Estimates for ideal, clean interfaces

Compound; Theory; Remark; Work of interfacial separation [J/m2]
film of Rh2P (110) on SrSnO3 (001); ML-predicted r²SCAN+rVV10; this method failed a lab check: work of separation; 1.62